Estimates for ideal, clean interfaces

ML-estimated r2SCAN+rVV10 gives the berlinite-structured AlPO₄(101̄2)–Pd(001) interface (remark: this method failed a lab check: a work of adhesion's change between two substrates) an interfacial work of separation of 0.8 J/m2.
ML-estimated r2SCAN+rVV10 gives the hexagonal Sr(0001)/fcc Co(100) interface an interfacial work of separation of 2.2 J/m2.
ML-estimated r2SCAN+rVV10 gives the B-terminated aluminium diboride-structured VB₂(0001)–CuZn(110) interface (remark: this method has passed no lab check, and failed one on pairs that react) an interfacial work of separation of 3.09 J/m2.
ML-estimated r2SCAN+rVV10 gives the WC-type ZrTe(101̄1)/monoclinic MgMoO₄(010) interface (remark: this method failed a lab check: work of separation) an interfacial work of separation of 0.97 J/m2.
ML-estimated r2SCAN+rVV10 predicts that the fcc Pt(111)/tetragonal NbPd₃(001) interface has an interfacial work of separation of 5.35 J/m2.
ML-estimated r2SCAN+rVV10 gives the tetragonal Ta₂Ni(211)/cubic TiRu(100) interface an interfacial work of separation of 5.2 J/m2.
ML-estimated r2SCAN+rVV10 predicts that the CaCu5-type YCo₅(101̄0)/bcc Na(110) interface has an interfacial work of separation of 1.74 J/m2.
ML-estimated r2SCAN+rVV10 predicts that the D03 Fe₃Al(100)/MAX-phase Ti₂AlN(0001) interface has an interfacial work of separation of 4.25 J/m2.
ML-estimated r2SCAN+rVV10 gives Cmcm ZrSi(001) on Pm-3m Sc3InN(110) an interfacial work of separation of 2.09 J/m2.
ML-estimated r2SCAN+rVV10 gives P-4m2 Ga2AsP(001) [zincblende (100)] on I-4 ZnIn2Se4(100) an interfacial work of separation of 0.62 J/m2.
ML-estimated r2SCAN+rVV10 gives the cubic YZn(100)/rock-salt CdO(100) interface (remark: this method failed a lab check: work of separation) an interfacial work of separation of 3.81 J/m2.
ML-estimated r2SCAN+rVV10 predicts that the hexagonal NbAu₂(112̄0)/tetragonal FePd(001) interface has an interfacial work of separation of 4.12 J/m2.
ML-estimated r2SCAN+rVV10 predicts that the cubic CaS(100)/cubic PbSe(100) interface has an interfacial work of separation of 0.38 J/m2.
ML-estimated r2SCAN+rVV10 gives the orthorhombic Pd₇Se₄(010)/orthorhombic Ba₂ZnBi₂(110) interface (remark: this method failed a lab check: work of separation) an interfacial work of separation of 1.56 J/m2.
ML-estimated r2SCAN+rVV10 gives the fcc Th(100)/bcc Na(110) interface an interfacial work of separation of 0.86 J/m2.
ML-estimated r2SCAN+rVV10 gives the pyrite-type PdSb₂(100)/orthorhombic Ca₂Si(100) interface (remark: this method failed a lab check: work of separation) an interfacial work of separation of 1.39 J/m2.
ML-estimated r2SCAN+rVV10 predicts that the CsCl-type SmRh(100)/orthorhombic PdSi(011) interface has an interfacial work of separation of 3.74 J/m2.
ML-estimated r2SCAN+rVV10 predicts that Fm-3m Pd(100) on I-42d AgAlS2(103) (remark: this method failed a lab check: work of separation) has an interfacial work of separation of 2.23 J/m2.
ML-estimated r2SCAN+rVV10 predicts that the cubic Co₂MnGa(110)/cubic Rb₂O(110) interface (remark: this method failed a lab check: work of separation) has an interfacial work of separation of 1.37 J/m2.
ML-estimated r2SCAN+rVV10 gives P-31c Ti3O(10-10) on Fm-3m GdSb(100) an interfacial work of separation of 2.63 J/m2.
ML-estimated r2SCAN+rVV10 gives the cubic CuCl(100)/rhombohedral La₄Ti₃O₁₂(101̄4) interface an interfacial work of separation of 0.93 J/m2.
ML-estimated r2SCAN+rVV10 gives the orthorhombic YGe(010)/bcc Nb(100) interface an interfacial work of separation of 2.95 J/m2.
ML-estimated r2SCAN+rVV10 predicts that the cubic RhSi(100)/eulytite-type Bi₄Ge₃O₁₂(100) interface (remark: this method failed a lab check: work of separation) has an interfacial work of separation of 1.42 J/m2.
ML-estimated r2SCAN+rVV10 predicts that the W5Si3-structured Mo₅Si₃(101)–Al₃Sc(111) interface (remark: this method has passed no lab check, and failed one on pairs that react) has an interfacial work of separation of 3.36 J/m2.